Compound; Symmetry; Method; Cohesive energy [eV/atom]
TlPCl₄; F4̄3m; ML-r2SCAN+rVV10; 2.74